Compound & Symmetry & Functional & Phonon-limited resistivity at 300 K [μΩ cm] \\
\hline
Pd$_2$SbPo & P$\bar{6}$m2, no. 187 & ML-PBEsol & 18.4 \\
ZnAlC & Cmcm, no. 63 & ML-r2SCAN & 12.2 \\
LuMgIn$_2$ & P4/nmm, no. 129 & ML-PBEsol + spin-orbit coupling & 15.7 \\
CaHf$_2$Sc$_9$N$_{12}$ & Imm2, no. 44 & ML-PBEsol & 16.4 \\
La6CTe5 & C2/m & ML-r2SCAN & 63 \\
InNb$_4$S$_8$ & F$\bar{4}$3m, no. 216 & ML-r2SCAN & 207 \\
LaRh2Sn2 & P3m1 & ML-r2SCAN & 37.8 \\
ScHf5N4 & C2/m & ML-PBEsol & 50 \\